Output of a DFT surrogate for possibly hypothetical materials.

ML-DFT (r2SCAN) predicts that In2Ca5Sb2P4 [Immm, No. 71] has a low-frequency dielectric constant of 20.0.
ML-r²SCAN+U and HSE06 gives K2VF6 [C2/m] a low-frequency dielectric constant of 7.0.
ML-r²SCAN and r²SCAN+rVV10 predicts that Ba2CdS5 [Pnma] has a low-frequency dielectric constant of 10.9.
ML-r²SCAN and HSE06 gives EuOCl [R-3m] a low-frequency dielectric constant of 9.4.
ML-r²SCAN and r²SCAN+rVV10 predicts that BaLi4GeSbAuSe7 [P1, No. 1] has a low-frequency dielectric constant of 14.2.
ML-DFT (r2SCAN) predicts that Zr2Ni2AlSb [I-42d] has a low-frequency dielectric constant of 25.5.
ML-DFT (r2SCAN) gives SbSeO3F [P2_1/m, No. 11] a low-frequency dielectric constant of 14.4.
ML-DFT (r2SCAN) gives Cd3ZnTe4 [P63mc] a low-frequency dielectric constant of 10.3.
ML-DFT (r2SCAN) gives CuCo16Cd7O32 [P2_1/c, No. 14] a low-frequency dielectric constant of 12.0.
ML-r²SCAN and r²SCAN+rVV10 gives Ba5MgS6 [C2/m] a low-frequency dielectric constant of 19.1.
ML-r²SCAN and r²SCAN+rVV10 gives C10H10N2S6Zn [C2/c, No. 15] a low-frequency dielectric constant of 4.70.
ML-DFT (r2SCAN) gives Bi2LaCs3O6 [P-3m1, No. 164] a low-frequency dielectric constant of 10.9.
ML-r²SCANh predicts that MgCaO4 [C2, No. 5] has a low-frequency dielectric constant of 7.7.
ML-r²SCAN and r²SCAN+rVV10 predicts that AlBiSe3 [Ama2, No. 40] has a low-frequency dielectric constant of 15.8.
ML-DFT (r2SCAN) gives La2TiWO8 [I-4] a low-frequency dielectric constant of 16.9.
ML-DFT (r2SCAN) gives Sr7Mg7Ta10InN27 [Cc] a low-frequency dielectric constant of 14.7.
ML-B3LYP gives W8ZnSr7O32 [P1, No. 1] a low-frequency dielectric constant of 9.8.
ML-r²SCAN+U and HSE06 predicts that sidorenkite (sodium manganese carbonophosphate) has a low-frequency dielectric constant of 7.1.
ML-r²SCAN+U and HSE06 gives AgIn(SO4)2 [R-3] a low-frequency dielectric constant of 10.5.
ML-r²SCAN and r²SCAN+rVV10 predicts that cubic rubidium calcium tribromide has a low-frequency dielectric constant of 11.9.
ML-hybrid DFT (HSE06) predicts that NiPbO3 [R-3] has a low-frequency dielectric constant of 13.7.
ML-DFT (r2SCAN) gives TiAg3Y3Se8 [R-3m, No. 166] a low-frequency dielectric constant of 33.9.
ML-r²SCAN and HSE06 predicts that ZrAcO2N [Pc, No. 7] has a low-frequency dielectric constant of 50.2.
ML-DFT (r2SCAN) predicts that AuRb2PO4 [Cc, No. 9] has a low-frequency dielectric constant of 6.28.